A fitted model's guesses for known or invented materials:

At the ML-r2SCAN level, an amorphous SiO2/HfO2 stack with an oxide layer whose cations are 75% holmium and 25% aluminum (remark: a learned potential made the glass; this method failed a lab check; the HfO2 is largely crystalline) shows a gate threshold voltage shift of -0.263 V.